Output of a DFT surrogate (not simulated directly)

| compound | space group | case | functional | remark | result |
|---|---|---|---|---|---|
| BeGaAsTe | Pna21 | - | ML-r²SCAN and r²SCAN+rVV10 | - | static dielectric constant 10.8 |
| Mg3In6CoSi2 (1-10) | P1 | - | ML-r²SCAN+rVV10 | - | work function 4.01 eV |
| Ba5Bi2O2 | C2/m | temperature: 300 | ML-r2SCAN | - | mean lattice thermal conductivity with one isotope of each element at 300 K by the Boltzmann equation in r2SCAN 0.72 W/(m K) |
| amorphous Te16Ge21Se63 | - | - | ML-r²SCAN+rVV10 | a learned potential made the glass | formation energy -0.11 eV/atom |